# Properties predicted by machine learning for real and hypothetical materials

PbP2O6 in C2/c by ML-HSE06 with spin-orbit coupling where it matters, over all directions → mean electron mass 0.96 m_e
Zr2TiNi3Pb6O15 in I-4, tetragonal by ML-r2SCAN → mean electron mass 0.86 m_e